A machine-learned model estimated all of the following values to approximate the stated functional; they are not calculations or measurements. Some random noise has been added.

With the ML-predicted HSE06 functional, the pair binding strength (energy by which the neutral pair lies below its separate neutral constituents) for the V_O defect directly beside a single Na interstitial in CeO2 works out to 1.4 eV.
Based on ML-predicted HSE06, the defect binding energy (pair and separate parts all uncharged, positive means bound) for the first-neighbour pair formed by Li occupying one Ga site and one Mo atom in an interstitial position in β-Ga2O3 is estimated at 6.62 eV.
Density functional theory with ML-predicted HSE06 puts the pairwise binding energy for a pair of adjacent defects in wurtzite ZnO comprising interstitial Ta and vanadium at a site normally held by Zn (remark: all defects neutral) at 0.22 eV.
For the Li interstitial and the Zn-on-Ga substitution in adjacent positions in the Ga2O3 lattice, the binding energy (cost of moving the two defects far apart, all species neutral) expected from ML-predicted HSE06 is about 4.06 eV.
ML-predicted HSE06 predicts the binding energy (energy released when two neutral defects form a neutral pair) for an extra Sc atom between lattice sites and C on the N sublattice in adjacent positions in the AlN (P63mc) lattice to be about 4.69 eV.
